Compound; Symmetry; Theory; Estimated energy gap [eV]
SrLa2MnO6; Cmcm; ML-r²SCAN+U; 2.07